Estimates, from a fitted model

# ML-estimated highest zone-centre phonon frequency [cm⁻¹]; ML-estimated thermal conductivity [W/mK]
LiGe2: 330 9
Ni0.97Sb1.99P0.004As0.016O4: 750 2.5
Sr6Mg3Mo3H4O20: 1800 1.8
H3O: 3700 4.9
K2Zn(CO3)2: 1400 1.8
RhTeCl7: 370 1.0
Li2PdC2: 2000 7.3
MgGaPO5: 1200 3.7
V2BeF12: 980 1.8
La2Li0.28Cu0.72O4: 670 2.6
KCrV2O7: 960 2.7
MnGa2Te2S2: 340 2.2
In2MgTe4: 240 1.4
Gd0.7Y0.3VO4: 890 6.8
P2/c AlLi(PS3)2: 650 2.0
LiCNSe0.71O0.29: 2400 2.1
KSc2Br7: 290 0.9
NiZrN2: 660 13
Pt0.34Ca0.66O: 620 5.0
RuNBr: 800 10
BaFe2Ga3Na3S10: 410 1.2
C4H2GeS3: 3100 4.2
P21/c Zn3Ga2S6O18: 1100 2.0
Sc4GeSb2Te10: 240 0.9
Nb1.07S1.7Se0.3: 410 5.3
Sm2SeMnO6: 740 1.7
AgCdP: 240 1.6
TbFeSe3: 240 1.3
Pr0.8Eu0.2H3O3: 3500 2.2
K3Cs4Si3BF22: 890 0.9
AlOMo: 570 9
Immm MgTi4C5: 730 28